Estimates, from a fitted model

For each compound: ML-estimated lattice constant c [ångströms]; ML-estimated thermal conductivity κ [W/m·K]; ML-estimated hardness H [HV]
CaF6Mn [R-3] 16.1 2.57 239
NaPtSe2 [P-3m1] 10.8 2.35 144
In2Mo15S19 [R-3c] 14.3 2.09 407
AlLuPt2 [P6_3/mmc] 8.4 24.5 645
C4CoGeN4Se4 [I-4] 6.7 2.40 249
FeMnP0.9Si0.1 [P-62m] 4.04 3.86 900
C18La11Ta3 [R-3] 10.5 5.6 745
In0.9B0.1N [P6_3mc] 6.8 18.1 893
BaCa4Ni2Tl4 [P4/ncc] 7.9 14.2 222
As3NdZn3 [P6_3/mmc] 15.5 2.38 366
CrTe0.96O0.04 [P63/mmc] 7.0 5.5 244
YbCu2.16Ga9.84 [I4/mmm] 11.9 25.1 421
LiN2 [I4/mmm] 6.5 18.7 167
CaAg2S2 [P-3m1] 6.8 1.13 117
Zn0.232Rh0.348Ni0.44Pt0.98 [P4/mmm] 6.8 47.2 281
B3Br4O4 [P-3m1] 7.4 4.33 248